ML estimates for materials that may not exist (not first-principles results):

bct In, dilute solid solution of ruthenium by ML-r²SCAN => dissolution energy from the elemental solute 1.27 eV
Sb13Se67Si20 glass by ML-r2SCAN with HSE06's shift (remark: a learned potential made the glass; this method failed a lab check) => estimated Tauc optical gap 1.94 eV
Sr6Si5N2(010) slab (space group Pmmn) by ML-r²SCAN => workfunction 2.96 eV
Ir3Sb8(11-20) slab (space group R-3) by ML-r²SCAN => workfunction 4.68 eV
Ti (0001)–rutile-structured SnO2 (101) interface by ML-r2SCAN+rVV10 with HSE06 band edges => electron injection barrier -0.16 eV
Ru (0001)–anti-CdI2-structured Nb2C (01−12) interface by ML-r2SCAN+rVV10 (remark: this method failed a lab check) => reversible work per unit area to separate the interface into two free surfaces 4.25 J m-2
K8BiRuClO7 (space group R-3) by ML-r²SCAN => effective mass (holes) 33 m0
interface of LaAl0.5Sc0.5O3 with CaSnO3, (001) orientation, at the in-plane lattice constant of CaGeO3 by an ML model of a dielectric-dependent hybrid + SOC (remark: this method failed a lab check) => barrier height for holes going from LaAl0.5Sc0.5O3 to CaSnO3 0.80 eV
film of half-Heusler YNiSb (100) on cubic CoSi2 (110) by ML-r2SCAN+rVV10 (remark: this method failed a lab check) => work per unit area to separate the interface into two free surfaces 2.51 J m-2
bilayer FeGa4N2H4Cl2 by ML-r2SCAN+rVV10 (remark: this method failed a lab check) => energy per unit area required to separate the layers 0.304 J m-2
Zr3As (space group P42/n), (110) surface by ML-RPBE => H adsorption energy (RPBE) -0.89 eV
Ca4Y3MgPd16 (space group I4/mmm) by ML-r²SCAN => shear modulus of elasticity 38.7 GPa